Machine-learned estimates follow: all values approximate what the named method would give, and none is a calculation or measurement. Some random noise has been added.

Q: What is the surrogate HSE06 defect-defect binding energy for the 1NN complex of Sb at a site normally held by As with the Cl-on-As substitution in zinc-blende GaAs (remark: all defects neutral)? A: about 0.5 eV.
We report the surrogate r2SCAN segregation energy for the amorphous Ga2O3/Ge(001) interface with Mg occupying one Ge site (remark: an idealized interface; a learned potential made the glass) as -2.96 eV.
Modelling zinc-blende InP with Ta occupying one In site sitting right next to the Co_In substitutional defect with surrogate HSE06, one finds that the defect-pair binding energy (all species neutral, positive for attraction) is about 0.3 eV.
For rock salt-type MgO(110) coated with W(110), with 0.50 ML of H at the boundary (remark: not checked against measurements), surrogate r2SCAN gives the relaxed interfacial work of separation as about 0.9 J/m².
The relaxed separation work (lower of the values for leaving the impurity on the film or on the substrate) obtained with surrogate r2SCAN+rVV10 for the Cd(0001)/Mo-ended SrMoO3(001) (cubic perovskite structure) boundary decorated with P at 12.7 atoms per nm² (remark: this method has passed no lab check, and failed one on pairs that react) is about 1.0 J/m2.
The interfacial work of separation (both surfaces relaxed, impurity retained by the one that binds it more strongly) obtained with surrogate r2SCAN for the Ru(0001)/BaO-ended cubic perovskite-type BaZrO3(001) junction incorporating O at 5.7 atoms per nm² (remark: not checked against measurements) is about 0.4 J/m².
Applied to the Au(001)/ZnF2(110) (rutile structure) boundary decorated with 6.8 Cl atoms per square nanometre (remark: not checked against measurements), surrogate r2SCAN gives the relaxed work of separation as 0.0 J/m².
Q: What is the surrogate r2SCAN dopant segregation energy (positive if the dopant prefers the semiconductor interior to every interface site) for the Zn_i defect in the interfacial region of WGe2 (MoSi2 type)/Si(110) (remark: an idealized interface)? A: -2.3 eV.
For a complex of a single Ta interstitial and the Al interstitial at nearest-neighbour separation in zinc-blende GaAs, we find the surrogate HSE06 neutral-pair binding energy to be 1.0 eV.
Entry for one Nb atom in an interstitial position at the buried interface of ZrW2-covered Si(111) (remark: an idealized interface): surrogate r2SCAN minimum segregation energy (interface minus semiconductor interior, at the most favourable site) = -2.92 eV.
